Within ML-r2SCAN, CuAg6Ta [P4/mmm, no. 123] is found to have an incompressibility of 122 GPa.

a Ni9Ti2Tm(11-20) slab [P6_3mc, no. 186] was studied in ML-r2SCAN, where its hydrogen adsorption energy calculated with the r²SCAN functional equals -1.0 eV.

Within ML-r2SCAN, an IrTi6Se2(0001) slab [P-62m, no. 189] is found to have an E_vac − EF of 3.7 eV.

Within ML-r2SCAN, non-crystalline Zr0.85Ti0.15O1.479N0.347 (remark: a learned potential made the glass) is found to have an εs of 27.

Within ML-r2SCAN, Bi3Ag2Fe3 [Immm, no. 71] is found to have a plasma energy ħω_p of 3.6 eV.

Pa-3 PdAs2(110) on R-3m Al4C3(0001) was studied in ML-r2SCAN+rVV10 with HSE06 band edges (remark: this method failed a lab check), where its Schottky barrier height for electrons equals 1.3 eV.

the cubic CsF(100)/zinc-blende ZnTe(110) interface was studied in ML-r2SCAN+rVV10 with HSE06 band edges, where its valence band discontinuity ΔEv (positive if higher in CsF) equals -2.0 eV.

O vacancy diffusion in Sc2Ba3O6 [I4/mmm, no. 139] (ion charge: -2, path: the easiest) was studied in ML-r2SCAN on a learned potential's paths, where its migration energy equals 0.7 eV.

a Rh2Si contact to 4H-SiC(000-1) was studied in ML-r2SCAN with HSE06 band edges (remark: this method failed a lab check), where its Schottky barrier height for electrons equals 1.2 eV.

Within ML-r2SCAN, ScNi5Al4 [P4/mmm] is found to have a plasma energy ħω_p of 5.8 eV.

an AuPt2Ce(331) slab [Fm-3m, no. 225] was studied in ML-r2SCAN, where its E_vac − EF equals 3.8 eV.

Within ML-r2SCAN, Tc solute in Cu at 650 K is found to have a free energy of solute segregation to grain boundaries of -0.3 eV.

P63/mmc TaS2(0001) on P6/mmm Li3N(10-10) was studied in ML-r2SCAN+rVV10 with HSE06 band edges (remark: this method failed a lab check), where its Schottky barrier height for electrons equals 1.4 eV.

a Zn2Zr6Sc(11-2) slab [C2/m, no. 12] was studied in ML-r2SCAN, where its oxygen adsorption energy calculated with the r²SCAN functional equals -3.6 eV.

RhTe on Si(001) was studied in ML-r2SCAN with HSE06 band edges (remark: this method failed a lab check), where its Schottky barrier height for electrons equals 0.6 eV.

Within ML-r2SCAN, amorphous Al2O3 covered by largely disordered HfY, interfacial oxygen 4.5 nm⁻² (remark: a learned potential made the glass; this method failed a lab check) is found to have an effective work function (EWF) of 3.2 eV.